Estimates, from a fitted model

For each compound: ML-estimated volume modulus [GPa]; ML-estimated Young's modulus [gigapascals]
Re₁₀Si₂Y | 299 309
Cr₃Fe₂O₁₂Rb₂ (No. 198) | 35.3 48.9
Eu₀.₅Sr₀.₅Pd₃B₀.₃₂ | 124 111
PrH3 (P-3c1) | 74 111
BGe₂HS₆ | 20.7 34.5
Nb₇Pd₆ (No. 166) | 202 203
Cs₁.₉₃Ag₀.₀₇MgC₂O₆ (No. 166) | 41.1 48.9
Pt₀.₈₅Ni₀.₁₅N₂ | 330 393